Estimates only: a machine-learned model predicted what each named method would give, and no value below is a calculation or measurement. Some random noise has been added.

For a monovacancy with two Mg substituted in its first shell in diamond-cubic Ge (Fd-3m) after capturing interstitial Hf (remark: all defects neutral), the ML-HSE06 stepwise interstitial binding energy is 2.2 eV.
For a single In2C2V defect in germanium, the vacancy-dopant cluster binding energy (amount by which the neutral cluster lies below all its isolated neutral parts) at the ML-HSE06 level of theory is about 2.2 eV.
Question: For a monovacancy with two S and one Te substituted in its first shell in Si-I (remark: all defects neutral), what is the total vacancy-dopant binding energy in ML-HSE06? Answer: about 8.5 eV.
The ML-HSE06 number for the binding energy (positive if they attract) (between neutral defects) of Sr replacing Si paired with Ni replacing Ge in zinc blende SiGe (F-43m, an ordered alloy) is about 1.9 eV.
